Estimates, from a fitted model

For each compound: ML-estimated thermal conductivity k [W/(m K)]; ML-estimated coefficient of linear thermal expansion [10⁻⁶/K]; ML-estimated Debye temperature θ_D [kelvins]
NbTa2S10: 2.53, 14, 240
LiLaSe2: 1.71, 17, 240
NaBr0.2Cl0.8: 3.16, 40, 290
YH18C3Se3O18F9: 1.03, 31, 270
orthorhombic Sc2BaS4 [Pnma]: 2.01, 12, 340
Mg1.07Tm0.001Mo0.929O4: 2.68, 9, 420
ZnCaAs2O7: 2.58, 7.8, 410
CsHS: 1.04, 29, 150